Surrogate-model predictions

Pm-3m MgAg(111) on Fm-3m Ac(111) by estimated r²SCAN+rVV10 -> separation work 1.95 J/m2
Nb$_4$O$_5$(100)/YP(100) junction by estimated r²SCAN+rVV10 -> separation work 2.05 J/m2
cubic CuI(110)/SrBiO$_3$(10-1) junction by estimated r²SCAN+rVV10 -> separation work 0.67 J/m2
ZrMo$_2$(110)/Be$_2$C(111) junction by estimated r²SCAN+rVV10 (remark: this method failed a lab check: work of separation) -> separation work 2.42 J/m2
LaMg$_3$(100)/MgWO$_4$(110) junction by estimated r²SCAN+rVV10 (remark: this method failed a lab check: work of separation) -> separation work 1.55 J/m2
CaMg$_2$As$_2$(10-11)/LaAsTe(001) junction by estimated r²SCAN+rVV10 -> separation work 0.88 J/m2
RbLuSe$_2$(10-14)/CaCO$_3$(10-11) junction by estimated r²SCAN+rVV10 -> separation work 0.64 J/m2
PtCoO$_2$(01-12)/MnIr(101) junction by estimated r²SCAN+rVV10 -> separation work 2.89 J/m2
TaS$_2$(0001)/NdZn(111) junction by estimated r²SCAN+rVV10 -> separation work 2.35 J/m2
F-43m AlP(111)A on R-3 SbI3(0001) by estimated r²SCAN+rVV10 -> separation work 0.61 J/m2
RbNdO$_2$(0001)/Ge(110) junction by estimated r²SCAN+rVV10 -> separation work 0.43 J/m2
TiN(100)/Cu$_2$ZnGeTe$_4$(001) junction by estimated r²SCAN+rVV10 (remark: this method failed a lab check: work of separation) -> separation work 1.3 J/m2
I4/mmm ZrH2(101) on Fm-3m Pb(100) by estimated r²SCAN+rVV10 -> separation work 1.25 J/m2
Cmcm CaTi2O4(010) on Pmc21 ScAlN2(100) [wurtzite (11-20)] by estimated r²SCAN+rVV10 (remark: this method failed a lab check: work of separation) -> separation work 2.52 J/m2
P42/mnm CrO2(100) on Pnma SrCO3(100) by estimated r²SCAN+rVV10 (remark: this method failed a lab check: work of separation) -> separation work 1.07 J/m2
Pmmn Cu3Al(021) on P42/nmc Nb4O5(101) by estimated r²SCAN+rVV10 -> separation work 1.91 J/m2